Approximate values from a learned model for known or invented materials

Formula & Space group & Functional & Real part of the dielectric function at 633 nm \\
\hline
ScZnGa$_6$ & Cmmm & ML-r²SCAN & -29 \\